Estimates from a network trained on simulations for real and hypothetical materials (not simulated directly).

Compound	Symmetry	Case	Functional	γ_surf [J m-2]
Os	P63/mmc	(10-11) surface	ML-r2SCAN	3.62